Estimates for ideal, clean interfaces

Fd-3m YRh2(110) on Fm-3m CaF2(110) was studied in ML-r2SCAN+rVV10 (remark: this method failed a lab check: work of separation), where its W_sep equals 1.19 J m⁻².